Estimates, from a fitted model

For each compound: ML-estimated thermal conductivity κ [W/(m K)]; ML-estimated volume per atom [Å³]; ML-estimated Debye temperature θ_D [K]; ML-estimated melting point [K]
Ba0.96Mg0.04CO3 (R-3c, No. 167) 2.1 14.83 307 1400
KLaTi2S6 (Pm-3m) 0.70 22.2 295 1400
Tb3B5O12 6.9 10.05 639 1800
NiSO 5.6 13.03 433 1200
Hg2Bi4OsS10 0.71 23.6 178 1000
Br15K9Tb2 0.66 35.3 151 930
AlBiC2Cl12 0.72 27.9 151 360
Bi3NbO7 0.9 14.65 293 1400